Machine-learning estimates, not calculations

Q: What does surrogate r²SCAN+rVV10 give for Mo₂N(001) on FeAs₂(101) (remark: this method failed a lab check: work of separation)?
A: The work of separation per unit area is 2.68 J m-2.

Q: What does surrogate r²SCAN+rVV10 give for TiSb₂(112) on ScRh₃(111)?
A: The work of separation per unit area is 3.25 J m-2.

Q: What does surrogate r²SCAN+rVV10 give for P63/mmc Nb2GaC(0001) on P63/mmc ZrNi3(10-10)?
A: The work of separation per unit area is 5.17 J m-2.

Task: estimate the surrogate r²SCAN+rVV10 result for Im-3m W(100) on Pm-3m ScAl3(100).
Answer: work of separation per unit area 4.53 J m-2